amorphous Si80Mg20 oxynitride with 18% N / ML-r2SCAN with HSE06's shift (remark: a learned potential made the glass; this method failed a lab check) / predicted E_Tauc 5.82 eV
amorphous Hf33Na15.5O6.7N44.8 / ML-r2SCAN with HSE06's shift (remark: a learned potential made the glass; this method failed a lab check) / predicted E_Tauc 2.83 eV
amorphous Lu73Al22Zr5 oxide / ML-r2SCAN with HSE06's shift (remark: a learned potential made the glass; this method failed a lab check) / predicted E_Tauc 5.26 eV
amorphous Bi24.3Si9.4Pb5.5O60.8 / ML-r2SCAN with HSE06's shift (remark: a learned potential made the glass; this method failed a lab check) / predicted E_Tauc 3.48 eV
amorphous W23Hf7.3O41.8N27.9 / ML-r2SCAN with HSE06's shift (remark: a learned potential made the glass; this method failed a lab check) / predicted E_Tauc 3.06 eV
amorphous Si28.2Bi6.2O65.6 / ML-r2SCAN with HSE06's shift (remark: a learned potential made the glass; this method failed a lab check) / predicted E_Tauc 4.99 eV
amorphous As37Sb35Te28 / ML-r2SCAN with HSE06's shift (remark: a learned potential made the glass; this method failed a lab check) / predicted E_Tauc 0.42 eV
amorphous Si83Ca17 oxynitride with 37% N / ML-r2SCAN with HSE06's shift (remark: a learned potential made the glass; this method failed a lab check) / predicted E_Tauc 5.37 eV
amorphous Al19.4Ti12.4Hf4.8O63.4 / ML-r2SCAN with HSE06's shift (remark: a learned potential made the glass; this method failed a lab check) / predicted E_Tauc 4.30 eV
amorphous Si62La31Ti7 oxide / ML-r2SCAN with HSE06's shift (remark: a learned potential made the glass; this method failed a lab check) / predicted E_Tauc 4.94 eV
amorphous La21.2Si13.9Ta1.5O63.4 / ML-r2SCAN with HSE06's shift (remark: a learned potential made the glass; this method failed a lab check) / predicted E_Tauc 5.78 eV
amorphous Si27Ca12.1O50.5N10.4 / ML-r2SCAN with HSE06's shift (remark: a learned potential made the glass; this method failed a lab check) / predicted E_Tauc 5.75 eV
amorphous indium-silicon-selenium (34 at.% In, 26 at.% Si and 40 at.% Se) / ML-r2SCAN with HSE06's shift (remark: a learned potential made the glass; this method failed a lab check) / predicted E_Tauc 0.82 eV
amorphous germanium-sulfur (55 at.% Ge and 45 at.% S) / ML-r2SCAN with HSE06's shift (remark: a learned potential made the glass; this method failed a lab check) / predicted E_Tauc 0.70 eV
amorphous Si31.7La2.2Al2.2O51.8N12.1 / ML-r2SCAN with HSE06's shift (remark: a learned potential made the glass; this method failed a lab check) / predicted E_Tauc 5.72 eV
amorphous Si42Ti24Co17La17 oxide / ML-r2SCAN with HSE06's shift (remark: a learned potential made the glass; this method failed a lab check) / predicted E_Tauc 4.44 eV
amorphous Si19Al15.2B3.8O52.7N9.3 / ML-r2SCAN with HSE06's shift (remark: a learned potential made the glass; this method failed a lab check) / predicted E_Tauc 5.91 eV
amorphous antimony-tellurium-sulfur (62 at.% Sb, 4 at.% Te and 34 at.% S) / ML-r2SCAN with HSE06's shift (remark: a learned potential made the glass; this method failed a lab check) / predicted E_Tauc 0.54 eV
amorphous Si15.4Al12P6.8O65.8 / ML-r2SCAN with HSE06's shift (remark: a learned potential made the glass; this method failed a lab check) / predicted E_Tauc 6.96 eV
amorphous Hf26.9Nb4.86Ta0.65O67.59 / ML-r2SCAN with HSE06's shift (remark: a learned potential made the glass; this method failed a lab check) / predicted E_Tauc 4.43 eV
amorphous Nb20.6P8O71.4 / ML-r2SCAN with HSE06's shift (remark: a learned potential made the glass; this method failed a lab check) / predicted E_Tauc 4.20 eV
amorphous As22Sb39Se39 / ML-r2SCAN with HSE06's shift (remark: a learned potential made the glass; this method failed a lab check) / predicted E_Tauc 0.80 eV
amorphous P13.8La12.4Si8.3O57.7N7.9 / ML-r2SCAN with HSE06's shift (remark: a learned potential made the glass; this method failed a lab check) / predicted E_Tauc 5.67 eV
amorphous Zr70Ti20Bi10 oxide / ML-r2SCAN with HSE06's shift (remark: a learned potential made the glass; this method failed a lab check) / predicted E_Tauc 4.20 eV
amorphous Si22.4Al13.1La6.8O24.3N33.5 / ML-r2SCAN with HSE06's shift (remark: a learned potential made the glass; this method failed a lab check) / predicted E_Tauc 4.57 eV
amorphous germanium-antimony-tellurium-selenium (38 at.% Ge, 15 at.% Sb, 6 at.% Te and 41 at.% Se) / ML-r2SCAN with HSE06's shift (remark: a learned potential made the glass; this method failed a lab check) / predicted E_Tauc 0.69 eV
amorphous Si18.2Al12.1Mg7.6O62.1 / ML-r2SCAN with HSE06's shift (remark: a learned potential made the glass; this method failed a lab check) / predicted E_Tauc 6.11 eV
amorphous Ti71La16Nb13 oxide / ML-r2SCAN with HSE06's shift (remark: a learned potential made the glass; this method failed a lab check) / predicted E_Tauc 4.14 eV
amorphous arsenic-selenium-sulfur (25 at.% As, 12 at.% Se and 63 at.% S) / ML-r2SCAN with HSE06's shift (remark: a learned potential made the glass; this method failed a lab check) / predicted E_Tauc 2.02 eV
amorphous Si71Pd29 oxynitride with 39% N / ML-r2SCAN with HSE06's shift (remark: a learned potential made the glass; this method failed a lab check) / predicted E_Tauc 3.40 eV
amorphous (Sc$_2$O$_3$)$_{0.69}$(P$_2$O$_5$)$_{0.22}$(Al$_2$O$_3$)$_{0.09}$ / ML-r2SCAN with HSE06's shift (remark: a learned potential made the glass; this method failed a lab check) / predicted E_Tauc 5.80 eV
amorphous Y93Sr7 oxynitride with 48% N / ML-r2SCAN with HSE06's shift (remark: a learned potential made the glass; this method failed a lab check) / predicted E_Tauc 2.85 eV